According to ML-r2SCAN, Ti4Sr4LiN8F (P4nc, #104) (300 K) has a lattice thermal conductivity including grain-boundary scattering (100 nm grains) of 4.0 W/m·K.

At the ML-r2SCAN level, Ba4LiSi4N8F (P4nc, #104) (300 K) shows a lattice thermal conductivity including grain-boundary scattering (100 nm grains) of 2.9 W/m·K.

According to ML-r2SCAN+rVV10, K3LaBi2Se6 (Cmc21) (at 300 K) has a lattice thermal conductivity including grain-boundary scattering (100 nm grains) of 0.7 W/m·K.

According to ML-r2SCAN+rVV10, Ni3AsI2Br (Pm, #6) (300 K) has a lattice thermal conductivity including grain-boundary scattering (100 nm grains) of 1.6 W/m·K.